Surrogate-model predictions for real and hypothetical materials

| crystal | space group | case | functional | remark | result |
|---|---|---|---|---|---|
| tetragonal Ba3InSe4Cl | I4/mcm, No. 140 | chromium atom occupying an indium lattice site, in the growth that favours it most | ML-r2SCAN+rVV10 with HSE06 band edges | further charges may be stable | defect formation energy at mid-gap 0.75 eV |
| monoclinic zinc pyroarsenate (Zn2As2O7) | C2/c, No. 15 | nitrogen atom occupying an oxygen lattice site, in the growth that favours it most | ML-r2SCAN with HSE06 band edges | further charges may be stable | defect formation energy at mid-gap 4.00 eV |
| hexagonal SrIn2P2 | P6_3/mmc, No. 194 | palladium atom occupying a phosphorus lattice site, in the growth that favours it most | ML-r2SCAN+rVV10 with HSE06 band edges | further charges may be stable | defect formation energy at mid-gap 1.55 eV |
| C8H12N2NiO4S | Pmc21 | F on O's site, in the growth that favours it most | ML-r2SCAN with HSE06 band edges | further charges may be stable | defect formation energy at mid-gap 1.69 eV |
| orthorhombic Cs2Y2Pb3Cl5F9 | Amm2, No. 38 | fluorine self-interstitial, in the growth that favours it most | ML-r2SCAN with HSE06 band edges | further charges may be stable | defect formation energy at mid-gap 0.02 eV |
| monoclinic Mg3ZnO4 | Cm, No. 8 | oxygen vacancy defect, in the growth that favours it most | ML-r2SCAN with HSE06 band edges | further charges may be stable | defect formation energy at mid-gap 1.62 eV |
| cinnabar-type mercury telluride | - | copper atom occupying a mercury lattice site, in the growth that favours it most | ML-r2SCAN+rVV10 with HSE06 band edges | further charges may be stable | defect formation energy at mid-gap 0.31 eV |
| YSb3Te6 | R-3m | P on Sb's site | an ML model of the study of a defect (r2SCAN+rVV10, against HSE06's band edges) | further charges may be stable | defect formation energy at mid-gap under the most favorable growth conditions 0.56 eV |
| tetragonal lanthanum tantalate (LaTaO4) | I4_1/a, No. 88 | lanthanum vacancy defect, in the growth that favours it most | ML-r2SCAN with HSE06 band edges | further charges may be stable | defect formation energy at mid-gap 0.96 eV |
| monoclinic InSbSe | Pm, No. 6 | chlorine atom occupying a selenium lattice site, in the growth that favours it most | ML-r2SCAN+rVV10 with HSE06 band edges | further charges may be stable | defect formation energy at mid-gap 0.89 eV |
| orthorhombic Cd3MgS4 | Pmn2_1, No. 31 | sulfur self-interstitial, in the growth that favours it most | ML-r2SCAN with HSE06 band edges | further charges may be stable | defect formation energy at mid-gap 1.46 eV |
| Sr2As2O7 | C2/m | Sr on As's site, in the growth that favours it most | ML-r2SCAN with HSE06 band edges | further charges may be stable | defect formation energy at mid-gap 4.90 eV |
| monoclinic Sn3GeTe4 | Cm, No. 8 | iodine atom occupying a tellurium lattice site, in the growth that favours it most | ML-r2SCAN with HSE06 band edges | further charges may be stable | defect formation energy at mid-gap 1.02 eV |
| monoclinic Mg6SeS5 | C2/m, No. 12 | selenium-on-sulfur antisite, in the growth that favours it most | ML-r2SCAN with HSE06 band edges | further charges may be stable | defect formation energy at mid-gap 0.07 eV |
| orthorhombic SiSeS | Cmmm, No. 65 | hydrogen in an interstitial position, in the growth that favours it most | ML-r2SCAN+rVV10 with HSE06 band edges | further charges may be stable | defect formation energy at mid-gap 1.86 eV |
| Cu2HgSiSe2S2 | Fmm2 | N on S's site, in the growth that favours it most | ML-r2SCAN with HSE06 band edges | further charges may be stable | defect formation energy at mid-gap 2.89 eV |
| orthorhombic strontium thioaluminate (SrAl2S4) | Fddd, No. 70 | copper atom occupying a strontium lattice site, in the growth that favours it most | ML-r2SCAN with HSE06 band edges | further charges may be stable | defect formation energy at mid-gap 0.95 eV |
| cubic In3AlP4 | P-43m, No. 215 | praseodymium atom occupying an indium lattice site, in the growth that favours it most | ML-r2SCAN with HSE06 band edges | further charges may be stable | defect formation energy at mid-gap 2.03 eV |
| monoclinic barium pentafluoroaluminate (BaAlF5) | P2_1/c, No. 14 | yttrium atom occupying a barium lattice site, in the growth that favours it most | ML-r2SCAN with HSE06 band edges | further charges may be stable | defect formation energy at mid-gap -1.20 eV |
| rhombohedral Li4TaSb3O12 | R3, No. 146 | oxygen vacancy defect, in the growth that favours it most | ML-r2SCAN with HSE06 band edges | further charges may be stable | defect formation energy at mid-gap 1.00 eV |
| monoclinic Ba3PtZrSe4S2 | Cc, No. 9 | manganese atom occupying a barium lattice site | an ML model of the study of a defect (r2SCAN, against HSE06's band edges, with one trapped carrier's self-interaction removed) | further charges may be stable | defect formation energy at mid-gap under the most favorable growth conditions 1.32 eV |
| monoclinic niobium trisulfide (NbS3) | P2_1/c, No. 14 | nitrogen atom occupying a sulfur lattice site, in the growth that favours it most | ML-r2SCAN+rVV10 with HSE06 band edges | further charges may be stable | defect formation energy at mid-gap 1.94 eV |
| orthorhombic RhSbS3 | Pnma, No. 62 | iron atom occupying an antimony lattice site, in the growth that favours it most | ML-r2SCAN with HSE06 band edges | further charges may be stable | defect formation energy at mid-gap 1.09 eV |
| InAlO3 | R-3 | interstitial H | an ML model of the study of a defect (r2SCAN, against HSE06's band edges) | further charges may be stable | defect formation energy at mid-gap under the most favorable growth conditions 0.42 eV |